CuInF6 (No. 148), (01-12) face, from the bulk band edges by ML-DFT-HSE06 -> E_vac − E_VBM 11.50 eV
La2NiSiO6 (No. 14), (110) face, from the bulk band edges by ML-r²SCAN+U -> E_vac − E_VBM 5.46 eV
MgSe (No. 216), (110) face, from the bulk band edges by ML-DFT-HSE06 -> E_vac − E_VBM 6.89 eV
LiNi2GaO4 (No. 1), (101) face, from the bulk band edges by ML-DFT-HSE06 -> E_vac − E_VBM 5.79 eV
In2SnSe (No. 122), (110) face, from the bulk band edges by ML-r²SCAN+rVV10 -> E_vac − E_VBM 4.76 eV
Zn(AsF6)F (Imma), (013) surface, from the bulk band edges by ML-DFT-r2SCAN -> E_vac − E_VBM 9.86 eV
V2Cr4B8O13 (No. 109), (100) face, from the bulk band edges by ML-DFT-HSE06 -> E_vac − E_VBM 4.86 eV
Hg2TiO4 (No. 181), (10-10) face, from the bulk band edges by ML-DFT-r2SCAN -> E_vac − E_VBM 6.73 eV
AcInO3 (P63cm), (11-20) surface, from the bulk band edges by ML-DFT-HSE06 -> E_vac − E_VBM 6.17 eV
NaCrO2 (No. 166), (10-14) face, from the bulk band edges by ML-DFT-HSE06 -> E_vac − E_VBM 5.03 eV
MgSnO3 (No. 14), (10-1) face, from the bulk band edges by ML-DFT-r2SCAN -> E_vac − E_VBM 7.29 eV
La2ZnS4 (No. 64), (110) face, from the bulk band edges by ML-DFT-HSE06 -> E_vac − E_VBM 5.62 eV
LaCrSeO6 (No. 163), (0001) face, from the bulk band edges by ML-DFT-HSE06 -> E_vac − E_VBM 4.59 eV
Ba2SrB6O12 (No. 167), (10-14) face, from the bulk band edges by ML-DFT-r2SCAN -> E_vac − E_VBM 6.54 eV
Al2Ti2O7 (No. 1), (1-13) face, from the bulk band edges by ML-r²SCAN+U -> E_vac − E_VBM 7.68 eV
CsNaLi6Si2O8 (No. 71), (011) face, from the bulk band edges by ML-DFT-r2SCAN -> E_vac − E_VBM 4.37 eV
SrTlAsO (No. 186), (10-10) face, from the bulk band edges by ML-DFT-HSE06 -> E_vac − E_VBM 4.18 eV
SrZnS2 (No. 14), (010) face, from the bulk band edges by ML-DFT-HSE06 -> E_vac − E_VBM 5.34 eV
Au2CaTiF8 (No. 2), (01-1) face, from the bulk band edges by ML-DFT-HSE06 -> E_vac − E_VBM 6.97 eV
Fe3CrV4O16 (P2/m), (113) surface, from the bulk band edges by ML-DFT-HSE06 -> E_vac − E_VBM 8.33 eV
KCaYTlCl9 (No. 19), (210) face, from the bulk band edges by ML-DFT-HSE06 -> E_vac − E_VBM 8.65 eV
In3AlAs4 (No. 215), (331) face, from the bulk band edges by ML-r²SCAN+rVV10 -> E_vac − E_VBM 5.07 eV
ErNb3O9 (Pnma), (010) surface, from the bulk band edges by ML-DFT-HSE06 (remark: 4f levels left out) -> E_vac − E_VBM 8.03 eV
Gd3ZnYS7 (No. 173), (11-20) face, from the bulk band edges by ML-DFT-r2SCAN -> E_vac − E_VBM 4.94 eV
C9H10Cl2N2 (No. 2), (1-11) face, from the bulk band edges by ML-DFT-HSE06 -> E_vac − E_VBM 6.51 eV
MnVO3 (No. 167), (01-12) face, from the bulk band edges by ML-DFT-HSE06 -> E_vac − E_VBM 5.56 eV
Sr3(PO4)2 (No. 166), (10-10) face, from the bulk band edges by ML-DFT-r2SCAN -> E_vac − E_VBM 6.24 eV
LiMnPO4 (No. 63), (001) face, from the bulk band edges by ML-DFT-HSE06 -> E_vac − E_VBM 6.22 eV
Hg3B6W2Se6O12 (No. 62), (110) face, from the bulk band edges by ML-DFT-r2SCAN -> E_vac − E_VBM 6.32 eV
Cs5Cu3I2Cl6 (No. 63), (131) face, from the bulk band edges by ML-r²SCAN+rVV10 -> E_vac − E_VBM 4.04 eV
AuGa2AsTe2 (I-4m2), (100) surface, from the bulk band edges by ML-r²SCAN+rVV10 -> E_vac − E_VBM 4.67 eV
PbIn2S4 (C2/m), (13-2) surface, from the bulk band edges by ML-DFT-HSE06 -> E_vac − E_VBM 5.81 eV